Estimates for ideal, clean interfaces

YGe(111) [Cmcm] on an YIr2(110) [Fd-3m] substrate; ML-r2SCAN+rVV10; work of separation per unit area 3.24 J/m2
YCu5(10-10) [P6/mmm] on a Nb2C(100) [Pnma] substrate; ML-r2SCAN+rVV10; work of separation per unit area 3.47 J/m2